Surrogate-model predictions

- MgSe2(100) (Pa-3) grown on KH(100) (Fm-3m): ML-estimated r2SCAN+rVV10 work of separation per unit area 0.4 J m-2
- Cu(111) (Fm-3m) grown on NiB(010) (Cmcm): ML-estimated r2SCAN+rVV10 work of separation per unit area 3.1 J m-2
- B6P(01-12) (R-3m) grown on SrP(10-10) (P-62m): ML-estimated r2SCAN+rVV10 work of separation per unit area 1.7 J m-2
- Cmc21 WP2(010) on C2/m Ta2Te3(20-1): ML-estimated r2SCAN+rVV10 work of separation per unit area 0.3 J m-2
- TiAl3(001) (I4/mmm) grown on Nb3Si2(111) (P4/mbm): ML-estimated r2SCAN+rVV10 work of separation per unit area 3.4 J m-2
- TiRe(110) (Pm-3m) grown on ZrB12(110) (Fm-3m): ML-estimated r2SCAN+rVV10 work of separation per unit area 5.7 J m-2
- YPd3(100) (Pm-3m) grown on NbAs(001) (I4_1md): ML-estimated r2SCAN+rVV10 work of separation per unit area 4 J m-2
- PbTiO3(100) (Pm-3m) grown on NdB3O6(10-1) (C2/c): ML-estimated r2SCAN+rVV10 work of separation per unit area 1.1 J m-2